Machine-learning estimates for materials that may not exist (not calculations).

| Compound | Symmetry | Case | Functional | Remark | Result |
|---|---|---|---|---|---|
| CuNb$_{5}$B$_{8}$ | #115 | - | ML-r2SCAN | - | G-modulus 201 GPa |
| Lu2O3 | R-3c | (10-14) surface | ML-r2SCAN | - | ionisation energy 5.1 eV |
| monolayer PtTe2 on VS2 | - | - | ML-r2SCAN+rVV10 with HSE06 band edges | this method failed a lab check | n-type Schottky barrier 0.9 eV |
| CrAsAu2 | R-3m | - | ML-r2SCAN | - | ω$_{p}$ 4.4 eV |
| CdAu$_{2}$SnSe$_{4}$ | #15 | Au-on-Sn antisite defect | ML-HSE06 | further charges may be stable | transition level ε(+/0) measured from the VBM 0.2 eV |
| film of ScPd$_{3}$ (110) (Pm$\bar{3}$m) on Sb$_{2}$Te$_{3}$ (0001) (R$\bar{3}$m) | - | - | ML-r2SCAN+rVV10 | this method failed a lab check | work of separation 1.9 J/m² |
| LiSbTe$_{2}$ | #166 | - | ML-r2SCAN+rVV10 | - | predicted electronic band gap 0.9 eV |
| amorphous arsenic-tellurium-selenium-sulfur (10 at.% As, 34 at.% Te, 52 at.% Se and 4 at.% S) | - | - | ML-r2SCAN | a learned potential made the glass | static relative permittivity 19 |